A fitted model's guesses for materials that may not exist

ML-r2SCAN run on Pt5Ge2 (P1), (011) surface finished: work function = 5.1 eV